Surrogate-model predictions

formula, system, theory, pair binding energy at total charge +6 [eV]
monoclinic HfO2, W on Hf's site next to interstitial Hf, surrogate HSE06, -1.47